Rough figures, taken from calculations and perturbed at random

* 4H-carborundum, Ca<sub>i</sub> migration, q=+2: approximate r2SCAN migration barrier in the (0 0 1) plane 2.51 eV
* monoclinic hafnium(IV) oxide (space group P2<sub>1</sub>/c), substitutional lutetium impurity at the hafnium site (Lu<sub>Hf</sub>): approximate HSE06 acceptor ionization energy (0/-) 0.38 eV